Q: What does ML-HSE06 give for an oxygen-on-sodium antisite (O_Na) in Na2MgO2 (Ibam) (remark: further charges may be stable)?
A: The transition level above valence band (+1/0) is 0.62 eV.

Q: What does ML-PBEsol give for Sc2N7Ge (P-4m2)?
A: The resistivity at 300 K is 37.4 μΩ cm.

Task: estimate the ML-r²SCAN result for Nb2O5 (niobium pentoxide) (C2/m) (calculated at 300 K).
Answer: isotopically pure lattice thermal conductivity 9.2 W/(m K)

Task: estimate the ML-r²SCAN result for MnBi4Pd3Au19 (P4_2/mmc).
Answer: predicted band gap 0.00 eV